Q: What does ML-r2SCAN+rVV10 give for non-crystalline Al0.45La0.3Hf0.25O1.625 (remark: a learned potential made the glass)?
A: The Young's modulus is 113 GPa.

Task: estimate the ML-r2SCAN+rVV10 result for non-crystalline Al0.68Si0.26Zr0.06O1.66 (remark: a learned potential made the glass).
Answer: Young's modulus 125 GPa

Task: estimate the ML-r2SCAN+rVV10 result for non-crystalline carbon-hydrogen (60 at.% C and 40 at.% H, density 2.335 g/cm³) (remark: a learned potential made the glass).
Answer: Young's modulus 320 GPa

Q: What does ML-r2SCAN+rVV10 give for non-crystalline AlHfOxNy (Al:Hf = 56:44, O:N = 69:31) (remark: a learned potential made the glass)?
A: The Young's modulus is 167 GPa.

Q: What does ML-r2SCAN+rVV10 give for non-crystalline Lu0.54Si0.46O1.73 (remark: a learned potential made the glass)?
A: The Young's modulus is 96 GPa.

Q: What does ML-r2SCAN+rVV10 give for non-crystalline SiMgOxNy (Si:Mg = 63:37, O:N = 60:40) (remark: a learned potential made the glass)?
A: The Young's modulus is 142 GPa.

Q: What does ML-r2SCAN+rVV10 give for non-crystalline Ge0.12Sb0.1Se0.78 (remark: a learned potential made the glass)?
A: The Young's modulus is 14.3 GPa.

Q: What does ML-r2SCAN give for non-crystalline Hf0.13Nb0.08Si0.79 (remark: a learned potential made the glass; the modulus is about 15% above a fully relaxed glass's)?
A: The Young's modulus is 117 GPa.

Q: What does ML-r2SCAN+rVV10 give for amorphous Al40Hf27Si25Zr8 oxynitride with 44% N (remark: a learned potential made the glass)?
A: The Young's modulus is 163 GPa.

Task: estimate the ML-r2SCAN+rVV10 result for non-crystalline Ba0.72Li0.17B0.11O0.97 (remark: a learned potential made the glass).
Answer: Young's modulus 39.4 GPa

Q: What does ML-r2SCAN+rVV10 give for non-crystalline La0.96H0.04 (density 2.219 g/cm³) (remark: a learned potential made the glass)?
A: The Young's modulus is 33.6 GPa.

Q: What does ML-r2SCAN+rVV10 give for non-crystalline Bi0.3Ge0.15Te0.18Se0.37 (remark: a learned potential made the glass)?
A: The Young's modulus is 22.2 GPa.

Task: estimate the ML-r2SCAN result for a-Fe0.55La0.19Ba0.13P0.13 (remark: a learned potential made the glass; the modulus is about 15% above a fully relaxed glass's).
Answer: Young's modulus 47.2 GPa

Task: estimate the ML-r2SCAN+rVV10 result for amorphous H46Si36Fe18 at 2.353 g/cm³ (remark: a learned potential made the glass).
Answer: Young's modulus 133 GPa

Q: What does ML-r2SCAN give for a-Cu0.78Ta0.17P0.05 (remark: a learned potential made the glass; the modulus is about 15% above a fully relaxed glass's)?
A: The Young's modulus is 104 GPa.

Task: estimate the ML-r2SCAN+rVV10 result for non-crystalline Si0.54Mg0.36Al0.1O1.59 (remark: a learned potential made the glass).
Answer: Young's modulus 91 GPa